Properties predicted by machine learning for real and hypothetical materials (not simulated directly).

Calculations on Ca3Hf2Si4O14 [C2/c, #15] (T = 300 K) with ML-r2SCAN+U yield an isotopically pure lattice thermal conductivity of 2.30 W/(m K).

Calculations on the (001) surface plane of RaTi2O5 [Cmce, #64] with an ML model of the study of adsorption in HSE06 (starting from r2SCAN's structures) yield an adsorption energy of H by HSE06 of 0.66 eV.